Q: What does ML-r2SCAN+rVV10 give for monolayer MoSSe (S side down) on PdTe2?
A: The unrelaxed work of separation is 0.29 J/m².

Q: What does ML-r2SCAN+rVV10 give for α-In2Se3 monolayer (tetrahedral In down) on a Co(0001) electrode?
A: The unrelaxed work of separation is 2.00 J/m².

Task: estimate the ML-r2SCAN+rVV10 result for PbI2 monolayer on a Zr(0001) electrode.
Answer: unrelaxed work of separation 2.90 J/m²

Q: What does ML-r2SCAN+rVV10 give for monolayer WSe2 on Ru(0001)?
A: The unrelaxed work of separation is 1.30 J/m².

Q: What does ML-r2SCAN+rVV10 give for GeSe monolayer on a Td-MoTe2 electrode?
A: The unrelaxed work of separation is 0.34 J/m².

Task: estimate the ML-r2SCAN+rVV10 result for monolayer ZrSe2 on Cu(110).
Answer: unrelaxed work of separation 1.13 J/m²

Task: estimate the ML-r2SCAN+rVV10 result for monolayer Sb2Te3 on Ag(110).
Answer: unrelaxed work of separation 0.87 J/m²

Task: estimate the ML-r2SCAN+rVV10 result for monolayer PtSe2 on Ag(100).
Answer: unrelaxed work of separation 0.91 J/m²

Task: estimate the ML-r2SCAN+rVV10 result for HfS2 monolayer on a Pb(100) electrode.
Answer: unrelaxed work of separation 0.41 J/m²

Task: estimate the ML-r2SCAN+rVV10 result for SnS2 monolayer on a Tl(0001) electrode.
Answer: unrelaxed work of separation 0.61 J/m²

Task: estimate the ML-r2SCAN+rVV10 result for MoSi2N4 monolayer on a Pd(100) electrode.
Answer: unrelaxed work of separation 0.70 J/m²

Task: estimate the ML-r2SCAN+rVV10 result for SnSe2 monolayer on an AuIn2(111) electrode.
Answer: unrelaxed work of separation 0.83 J/m²

Q: What does ML-r2SCAN+rVV10 give for WSi2N4 monolayer on a NbN(100) electrode?
A: The unrelaxed work of separation is 0.57 J/m².

Task: estimate the ML-r2SCAN+rVV10 result for ZrS3 monolayer on a Rh(111) electrode.
Answer: unrelaxed work of separation 2.56 J/m²

Q: What does ML-r2SCAN+rVV10 give for GeSe monolayer on an Ag(111) electrode?
A: The unrelaxed work of separation is 0.88 J/m².

Q: What does ML-r2SCAN+rVV10 give for PtS2 monolayer on a VTe2 electrode?
A: The unrelaxed work of separation is 0.29 J/m².

Q: What does ML-r2SCAN+rVV10 give for monolayer ZrS2 on Ga(010)?
A: The unrelaxed work of separation is 0.86 J/m².

Task: estimate the ML-r2SCAN+rVV10 result for monolayer MoSe2 on NiSi2(111).
Answer: unrelaxed work of separation 0.39 J/m²

Q: What does ML-r2SCAN+rVV10 give for MoSe2 monolayer on a Tl(10-10) electrode?
A: The unrelaxed work of separation is 0.43 J/m².

Q: What does ML-r2SCAN+rVV10 give for monolayer SnSe2 on WSi2(110)?
A: The unrelaxed work of separation is 2.58 J/m².

Task: estimate the ML-r2SCAN+rVV10 result for SnO monolayer on a Sc(0001) electrode.
Answer: unrelaxed work of separation 1.45 J/m²

Q: What does ML-r2SCAN+rVV10 give for PtSe2 monolayer on a Td-MoTe2 electrode?
A: The unrelaxed work of separation is 0.28 J/m².

Task: estimate the ML-r2SCAN+rVV10 result for WSSe monolayer (S side down) on an In(101) electrode.
Answer: unrelaxed work of separation 0.42 J/m²

Task: estimate the ML-r2SCAN+rVV10 result for Bi2Te3 monolayer on a Re(0001) electrode.
Answer: unrelaxed work of separation 1.71 J/m²